At the ML-r2SCAN+rVV10 with HSE06 band edges level, Fm-3m BaO(100) on Pnma BaCaSn(100), fit 2 shows a valence band offset Ev(BaO) − Ev(BaCaSn) of -2.84 eV.

At the ML-r2SCAN+rVV10 with HSE06 band edges level, ZnSnP2(110) covered by LiOH(001) shows a valence band offset Ev(LiOH) − Ev(ZnSnP2) of -1.14 eV.